Machine-learning estimates, not calculations

Q: What does ML-predicted r²SCAN give for N migration by the interstitial mechanism in HfO2 (Pca21) (polar orthorhombic, charge +5)?
A: The migration barrier is 1.34 eV.

Task: estimate the surrogate HSE06 result for C on Ge's site next to Cl on Ge's site in diamond-cubic Ge (Fd-3m).
Answer: pairing energy (energy cost of separating the pair) for C_Ge⁰ + Cl_Ge⁺ -> (C_Ge–Cl_Ge)⁺ 0.92 eV

Q: What does ML-predicted HSE06 give for substitutional W on the Ga site next to substitutional N on the As site in ZB gallium(III) arsenide (remark: shallow levels aren't counted)?
A: The (2+/+) defect level below the bottom of the conduction band is 1.26 eV.

Task: estimate the estimated HSE06 result for Re on Zr's site next to S on O's site in monoclinic ZrO2 (P21/c) (remark: shallow levels aren't counted).
Answer: (−/2−) defect level above the top of the valence band 4.68 eV

Q: What does ML-estimated HSE06 give for Ni at an interstitial site next to C at an interstitial site in periclase (magnesia) (remark: shallow levels aren't counted)?
A: The (4+/3+) defect level above the top of the valence band is 1.35 eV.

Task: estimate the ML-estimated HSE06 result for an O self-interstitial next to N at an interstitial site in α-quartz silicon dioxide (remark: shallow levels aren't counted).
Answer: (+/0) defect level above the top of the valence band 2.28 eV

Q: What does ML-predicted HSE06 give for N at an interstitial site next to substitutional W on the Hf site in ordered Hf₀.₅Zr₀.₅O₂ (#7) (atomically ordered alloy)?
A: The pairing energy (energy cost of separating the pair) for neutral pair from neutral constituents is 1.73 eV.

Q: What does surrogate HSE06 give for Ga on B's site next to a vacancy of N in BN (F-43m)?
A: The pairing energy (energy cost of separating the pair) for Ga_B⁰ + Va_N⁺ -> (Ga_B–Va_N)⁺ is 2.04 eV.